Estimates from a network trained on simulations for possibly hypothetical materials:

ML-HSE06 + spin-orbit coupling predicts that In0.1875Al0.8125As/InAs on GaSb(001) (remark: this method failed a lab check) has a valence band step from the second layer to the first layer of -0.14 eV.
ML-HSE06 + spin-orbit coupling gives the AlP0.5625As0.4375/Al0.5625In0.4375As heterojunction, coherently strained to (001)-oriented GaAs (remark: this method failed a lab check) a valence band step from the second layer to the first layer of -0.59 eV.
ML-HSE06 + spin-orbit coupling predicts that the In0.375Ga0.625As0.875Sb0.125/In0.4375Ga0.5625As0.9375Sb0.0625 heterojunction, coherently strained to (110)-oriented InP (remark: this method failed a lab check) has a valence band step from the second layer to the first layer of 0.07 eV.
ML-HSE06 + spin-orbit coupling gives the MgTe0.625S0.375/InP0.9375As0.0625 heterojunction, coherently strained to (001)-oriented Zn0.5625Cd0.4375Te (remark: this method failed a lab check) a valence band step from the second layer to the first layer of -0.66 eV.
ML-HSE06 + spin-orbit coupling predicts that Mg0.1875Zn0.8125O/In0.125Al0.625Ga0.25N on Mg0.25Zn0.75O(0001) (remark: this method failed a lab check) has a valence band step from the second layer to the first layer of 0.16 eV.
ML-HSE06 + spin-orbit coupling predicts that the Ga0.4375In0.5625As/Ga0.125In0.875P heterojunction, coherently strained to (001)-oriented GaAs (remark: this method failed a lab check) has a valence band step from the second layer to the first layer of 0.54 eV.
ML-HSE06 + spin-orbit coupling gives the In0.1875Al0.625Ga0.1875Sb/Zn0.125Mg0.875S0.75Te0.25 heterojunction, coherently strained to (110)-oriented GaSb (remark: this method failed a lab check) a valence band step from the second layer to the first layer of 1.66 eV.
ML-HSE06 + spin-orbit coupling predicts that In0.75Ga0.25As0.5625P0.4375/AlAs on GaAs(110) (remark: this method failed a lab check) has a valence band step from the second layer to the first layer of 0.62 eV.
ML-HSE06 + spin-orbit coupling predicts that the Ga0.5625Al0.4375N/Al0.75In0.25N heterojunction, coherently strained to (0001)-oriented ZnO (remark: this method failed a lab check) has a valence band step from the second layer to the first layer of 0.00 eV.
ML-HSE06 + spin-orbit coupling predicts that the Al0.9375Ga0.0625As0.75Sb0.25/AlAs heterojunction, coherently strained to (001)-oriented GaSb (remark: this method failed a lab check) has a valence band step from the second layer to the first layer of 0.20 eV.
ML-HSE06 + spin-orbit coupling predicts that Hg0.5625Zn0.4375Te/Cd0.75Mg0.25Te on MgSe0.1875Te0.8125(110) (remark: this method failed a lab check) has a valence band step from the second layer to the first layer of 0.39 eV.
ML-HSE06 + spin-orbit coupling predicts that the In0.4375Ga0.5625As0.3125P0.6875/Hg0.125Mg0.875S0.375Se0.625 heterojunction, coherently strained to (001)-oriented GaAs (remark: this method failed a lab check) has a valence band step from the second layer to the first layer of 1.25 eV.
ML-HSE06 + spin-orbit coupling predicts that AlAs0.1875Sb0.8125/AlAs0.3125Sb0.6875 on GaSb(001) (remark: this method failed a lab check) has a valence band step from the second layer to the first layer of 0.02 eV.
ML-HSE06 + spin-orbit coupling gives InAs0.8125P0.1875/Al0.75Ga0.25Sb on InP(001) (remark: this method failed a lab check) a valence band step from the second layer to the first layer of -0.52 eV.
ML-HSE06 + spin-orbit coupling gives the AlSb0.6875As0.3125/In0.0625Al0.4375Ga0.5As0.5Sb0.5 heterojunction, coherently strained to (001)-oriented GaSb (remark: this method failed a lab check) a valence band step from the second layer to the first layer of -0.19 eV.
ML-HSE06 + spin-orbit coupling gives the Ga0.125Al0.875Sb/Ga0.125In0.875As heterojunction, coherently strained to (001)-oriented InP (remark: this method failed a lab check) a valence band step from the second layer to the first layer of 0.41 eV.
ML-HSE06 + spin-orbit coupling gives the In0.1875Al0.3125Ga0.5As/GaSb0.25P0.75 heterojunction, coherently strained to (001)-oriented GaAs (remark: this method failed a lab check) a valence band step from the second layer to the first layer of -0.17 eV.
ML-HSE06 + spin-orbit coupling predicts that the ZnSe/Zn0.125Cd0.5Mg0.375S heterojunction, coherently strained to (110)-oriented GaAs0.4375Sb0.5625 (remark: this method failed a lab check) has a valence band step from the second layer to the first layer of 0.87 eV.
ML-HSE06 + spin-orbit coupling gives the In0.3125Al0.4375Ga0.25N/Ga0.0625Al0.9375N heterojunction, coherently strained to (0001)-oriented GaN (remark: this method failed a lab check) a valence band step from the second layer to the first layer of 0.61 eV.
ML-HSE06 + spin-orbit coupling predicts that CdSe0.5Te0.5/In0.125Al0.625Ga0.25Sb on In0.875Ga0.125As(001) (remark: this method failed a lab check) has a valence band step from the second layer to the first layer of -0.79 eV.
ML-HSE06 + spin-orbit coupling predicts that the Ga0.75In0.25Sb/In0.25Al0.25Ga0.5Sb heterojunction, coherently strained to (001)-oriented In0.25Al0.75Sb (remark: this method failed a lab check) has a valence band step from the second layer to the first layer of 0.12 eV.
ML-HSE06 + spin-orbit coupling predicts that the InP0.6875As0.3125/Ga0.875In0.125As heterojunction, coherently strained to (110)-oriented Si0.75Ge0.25 (remark: this method failed a lab check) has a valence band step from the second layer to the first layer of -0.06 eV.
ML-HSE06 + spin-orbit coupling predicts that the In0.75Al0.25As0.625P0.375/Ga0.375In0.625P heterojunction, coherently strained to (001)-oriented In0.3125Al0.6875As0.75P0.25 (remark: this method failed a lab check) has a valence band step from the second layer to the first layer of 0.28 eV.
ML-HSE06 + spin-orbit coupling predicts that the AlP/Al0.125In0.875As heterojunction, coherently strained to (110)-oriented CdS (remark: this method failed a lab check) has a valence band step from the second layer to the first layer of -0.79 eV.
ML-HSE06 + spin-orbit coupling predicts that the Ge0.28125Si0.71875/Sn0.125Si0.875 heterojunction, coherently strained to (001)-oriented Si0.21875Ge0.78125 (remark: this method failed a lab check) has a valence band step from the second layer to the first layer of 0.00 eV.
ML-HSE06 + spin-orbit coupling predicts that the Cd0.5625Hg0.4375S/Ga0.875Al0.125Sb heterojunction, coherently strained to (001)-oriented InAs (remark: this method failed a lab check) has a valence band step from the second layer to the first layer of -1.33 eV.
ML-HSE06 + spin-orbit coupling predicts that the Zn0.875Mg0.125S0.4375Se0.3125Te0.25/Ga0.125In0.875As heterojunction, coherently strained to (001)-oriented GaSb (remark: this method failed a lab check) has a valence band step from the second layer to the first layer of -0.46 eV.
ML-HSE06 + spin-orbit coupling gives the Ga0.3125Al0.6875As/In0.25Al0.75As0.25P0.75 heterojunction, coherently strained to (001)-oriented GaAs (remark: this method failed a lab check) a valence band step from the second layer to the first layer of 0.35 eV.
ML-HSE06 + spin-orbit coupling gives the GaAs0.5625P0.1875Sb0.25/Ga0.0625Al0.9375Sb heterojunction, coherently strained to (001)-oriented In0.25Al0.75P (remark: this method failed a lab check) a valence band step from the second layer to the first layer of -0.41 eV.
ML-HSE06 + spin-orbit coupling gives Zn0.4375Mg0.5625S0.0625Se0.9375/GaAs on AlAs0.8125P0.1875(110) (remark: this method failed a lab check) a valence band step from the second layer to the first layer of -1.45 eV.
ML-HSE06 + spin-orbit coupling gives the InP0.1875As0.8125/GaSb heterojunction, coherently strained to (001)-oriented In0.25Ga0.75Sb (remark: this method failed a lab check) a valence band step from the second layer to the first layer of -0.54 eV.
ML-HSE06 + spin-orbit coupling gives the In0.125Al0.4375Ga0.4375As/Ga0.1875In0.8125P heterojunction, coherently strained to (110)-oriented InP (remark: this method failed a lab check) a valence band step from the second layer to the first layer of 0.29 eV.